Estimates, from a fitted model

Columns: ML-estimated heat of formation [eV per atom]; ML-estimated Debye temperature [K]; ML-estimated Hill shear modulus [GPa]
Cs2KGaF6 [R-3m] -3.10 242 16.4
In2W [I4/mmm] 0.17 245 52
TlPrK2Cl6 -2.15 163 8.5
F6IrSr -2.61 257 21.9
TbNd7S12 -2.37 296 37.2
VAs7 -0.13 288 40.1
CuI2 -0.23 134 8.8
Zn0.3Co2.7O4 -1.37 547 80
RbCaN -0.48 245 16.5
GaBMo -0.36 556 131
MgNi2Ti -0.26 375 50
Li4Fe2O5 -2.00 593 59
SrTl3 -0.33 130 14.2
LaF11 -1.47 185 6.3
InO2 -1.53 430 65
Pt2Sn -0.45 222 49.1
Cu2Se5 -0.08 222 19.6
Y2Mg17 -0.08 388 24.8
Ta0.06Ti0.94C0.961 -0.98 874 195
IF [P21/c] -0.85 138 7.2
CaFeSn2O6 [P42/nmc] -2.19 502 77
GaZn3N3 -0.30 479 78
LuNaF4 -3.97 344 33.9
CrGd 0.01 220 26.6
ZnCsCl3 [Pnma] -1.88 151 6.8
SnLu3 -0.53 190 33.6
AlO -2.82 656 66
FeCsO2 -1.79 283 24.2
Co23Y6 [Fm-3m] -0.19 320 47.5
AgKS -0.79 224 16.1
Ti2Sc [P63/mmc] -0.07 366 36.5
FeTiYCa6O11 -3.20 548 66